Surrogate-model predictions for real and hypothetical materials:

ML-r²SCAN with HSE06 band edges gives the Ag3Sn/GaN (10-10) contact (remark: this method failed a lab check) an n-type Schottky barrier height of 1.2 eV. ML-HSE06 hybrid DFT predicts that N on O's site in ScAlTeO6 [P-31c] (remark: further charges may be stable) has an acceptor ionization energy (0/−1) of 2.9 eV. ML-r²SCAN+rVV10 predicts that the (111) surface of Ta3Fe3N [Fd-3m] has a surface energy per unit area of 3.0 J/m^2. ML-r²SCAN+rVV10 gives a (001) slab of Tl3GaSb4 [Pm, No. 6] a work function φ of 3.9 eV.